Values estimated by a neural network for possibly hypothetical materials.

UNa4O5 (space group No. 2) by ML-HSE06 hybrid DFT -> predicted bandgap energy 4.17 eV